Machine-learning estimates, not calculations

According to estimated r²SCAN+rVV10, a film of tetragonal HfH2(101) on tetragonal ZnF2(101) (remark: this method failed a lab check: work of separation) has a work of separation of 1.6 J/m2.
At the estimated r²SCAN+rVV10 level, a film of monoclinic Nb2Se(001) on ferroelectric orthorhombic HfO2(110) (remark: this method failed a lab check: work of separation) shows a work of separation of 1.3 J/m2.
At the estimated r²SCAN+rVV10 level, a film of trigonal MgBr2(0001) on hexagonal GaN(0001)A shows a work of separation of 0.1 J/m2.
According to estimated r²SCAN+rVV10, a film of tetragonal LaOF(100) on orthorhombic AlInN2(100) [wurtzite (11-20)] has a work of separation of 1.5 J/m2.
At the estimated r²SCAN+rVV10 level, P-6m2 NbN(10-10) on Cmc21 Cs2Se3(010) (remark: this method failed a lab check: work of separation) shows a work of separation of 0.5 J/m2.
According to estimated r²SCAN+rVV10, a film of cubic YB6(110) on orthorhombic FeSe2(010) (remark: this method failed a lab check: work of separation) has a work of separation of 1.5 J/m2.
According to estimated r²SCAN+rVV10, a film of cubic ScSb(100) on antifluorite Ir2P(100) has a work of separation of 3.3 J/m2.
At the estimated r²SCAN+rVV10 level, a film of orthorhombic V2MoO8(010) on monoclinic As2Te3(001) shows a work of separation of 0.6 J/m2.